A fitted model's guesses for possibly hypothetical materials.

ML-r²SCAN with hybrid band edges run on a-Be0.9Si0.1O1.1/ML MoS2 stack (remark: a learned potential made the glass; this method failed a lab check) finished: CBO (Be0.9Si0.1O1.1 relative to MoS2) = 3.71 eV
ML-r²SCAN with hybrid band edges run on a-Hf0.9Ca0.1O1.9/GaAs stack (remark: a learned potential made the glass; this method failed a lab check) finished: CBO (Hf0.9Ca0.1O1.9 relative to GaAs) = 2.15 eV